Calculated results with some random noise added

approximate HSE06 gives carbon on the nitrogen site next to a vacant boron site in cubic BN (remark: C_N–v_B can rearrange into a lower defect) a complex binding energy for total charge -1 of 1.07 eV. approximate r2SCAN predicts that vanadium migration by the interstitial mechanism in ZrO2 (P21/c) (monoclinic, charge +5) has a migration barrier height along [1 0 1] of 2.35 eV. approximate HSE06 gives a nearest-neighbor pair of a vacancy on the O site and C substituting for N in Si2N2O (Cmc21) a 0/-1 thermodynamic level below the CBM of 4.8 eV. approximate DFT-r2SCAN predicts that interstitial vanadium diffusion in GaP (charge state +2, unpaired electrons: 3) has a 3D migration energy barrier E_m of 1.05 eV. approximate HSE06 gives a complex of a C_O substitution and fluorine replacing an oxygen atom in α-Al2O3 (R-3c) a position of the +1/0 level above the VBM of 2.95 eV. approximate HSE06 gives F on O's site next to N on O's site in rutile SnO2 (remark: F_O–N_O(+6) can rearrange into a lower defect; F_O–N_O(+6) may not be converged; the host may rearrange around F_O–N_O(+6); N_O(+5) can rearrange into a lower defect; N_O(+5) may not be converged; the host may rearrange around N_O(+5)) a pair binding energy (F_O(+1) + N_O(+5) → F_O–N_O(+6)) of -1.11 eV. approximate HSE06 gives a complex of N at an O site and a H_i interstitial in anatase TiO2 (I41/amd) (remark: the host may rearrange around N_O–H_i(+8); N_O–H_i(+8) may not be converged; the host may rearrange around N_O(+7); N_O(+7) may not be converged) a binding energy with the Fermi level at the host's own trapped hole's level of -0.29 eV. approximate HSE06 predicts that vanadium at the silicon position next to silicon on the carbon site in 4H-SiC (P63mc) has a binding energy of the complex for Si_C^+ + vanadium_Si^+ ⇌ (Si_C-vanadium_Si)^2+ (energy released on pairing) of 1.54 eV. approximate HSE06 predicts that a complex of an Au atom occupying a Si site and a H atom at an interstitial site in c-Si has a binding energy (Fermi level at the conduction band's bottom) of 1.68 eV. approximate HSE06 predicts that the Be_Ga-V_As pair in zinc-blende GaAs (remark: the host may rearrange around Be_Ga–v_As(-2); v_As can rearrange into a lower defect) has a binding energy (Fermi level at the conduction band's bottom) of -0.75 eV. approximate HSE06 predicts that one O atom in an interstitial position directly beside H at an interstitial site in monoclinic HfO2 has a ε(+2/+1) − E_V of 1.16 eV. approximate HSE06 predicts that Be on C's site next to a vacancy of C in C (Fd-3m) (remark: Be_C–v_C(-3) may not be converged) has a binding energy (attraction positive) for Be_C(-2) + v_C(-1) → Be_C–v_C(-3) of 1.71 eV.